BaBiIrO4 in R-3m by ML-r2SCAN+rVV10 => estimated E_gap with SO coupling 0.9 eV
NiIn2Te4 in I-4 by ML-DFT-HSE06 => estimated E_gap with SO coupling 1.1 eV
Mg12Hg3AlTe16 in R3m by ML-DFT-r2SCAN => estimated E_gap with SO coupling 0.0 eV
Rb2W2O7 (rubidium ditungstate) in C2/m by ML-DFT-HSE06 => estimated E_gap with SO coupling 5.7 eV